Machine-learning estimates, not calculations

With ML-r2SCAN+rVV10, we obtain for NiAl(110) on a Bi2Al4O9(010) substrate (remark: this method failed a lab check: work of separation) a work of separation of 0.8 J m⁻².